Values estimated by a neural network for possibly hypothetical materials.

ML-r2SCAN gives SrCuH3 in Cmc21 a bandgap (r2SCAN, SOC not included) of 1.6 eV.
ML-r2SCAN gives monoclinic BaAgPS4 in P21/m a bandgap (r2SCAN, SOC not included) of 2.4 eV.
ML-r2SCAN predicts that rhombohedral Sc3AsO6 in R-3 has a bandgap (r2SCAN, SOC not included) of 3.2 eV.
ML-r2SCAN gives rhombohedral Y2CBr2 in R-3m a bandgap (r2SCAN, SOC not included) of 1.1 eV.
ML-r2SCAN predicts that orthorhombic LiW2O5(AsO4) in Pmmn has a bandgap (r2SCAN, SOC not included) of 2.7 eV.
ML-r2SCAN predicts that Tb3SmS2O4 in Pbcn (remark: 4f levels left out) has a bandgap (r2SCAN, SOC not included) of 2.8 eV.
ML-r2SCAN predicts that monoclinic C4H7BrIPS2 in Cc has a bandgap (r2SCAN, SOC not included) of 2.9 eV.
ML-r2SCAN gives K2SrCaI6 in P21/c a bandgap (r2SCAN, SOC not included) of 4.7 eV.
ML-r2SCAN gives InMgI3 in Pm-3m a bandgap (r2SCAN, SOC not included) of 2.2 eV.
ML-r2SCAN gives monoclinic Al4SnS7 in Pc a bandgap (r2SCAN, SOC not included) of 3.3 eV.
ML-r2SCAN predicts that triclinic C18H14ClN3O3 in P-1 has a bandgap (r2SCAN, SOC not included) of 2.6 eV.
ML-r2SCAN gives tetragonal Ag2MgGeTe4 in I-42m a bandgap (r2SCAN, SOC not included) of 0.4 eV.